ML-r2SCAN meta-GGA gives tetragonal In5Al5La12Ge2 (I4/mmm) a formation energy of -0.61 eV per atom.
ML-HSE06 hybrid DFT predicts that triclinic C11H11BF2O3S (P-1) has an estimated band gap of 4.18 eV.
ML-r2SCAN with HSE06 band edges predicts that C on O's site in MgP2O6 (C2/c) (remark: further charges may be stable) has a transition level above valence band (0/-1) of 3.99 eV.
ML-HSE06 on a learned potential's paths predicts that Al vacancy hopping in cubic GaAl3As4 (P-43m) (ion charge: 3, path: the easiest) has a migration barrier of 1.85 eV.
ML-r2SCAN+rVV10 gives amorphous Zr63Ga31Ge6 oxide (remark: a learned potential made the glass) a formation energy of -3.09 eV/atom.
ML-HSE06 hybrid DFT predicts that trigonal PdBaTeO6 (P312) has an estimated band gap of 3.43 eV.
ML-r2SCAN meta-GGA predicts that cubic Nb3SbAs3Se (Pm-3n) has a shear modulus of 66 GPa.
ML-r2SCAN+rVV10 gives orthorhombic Mg2TeS (Pca21) (remark: without LO-TO splitting) a highest zone-center phonon frequency of 347 cm⁻¹.